crystal, space group, method, real part ε1 of the complex permittivity for 633 nm light
intermetallic YPd4CuV2, R-3m, ML-r2SCAN, -3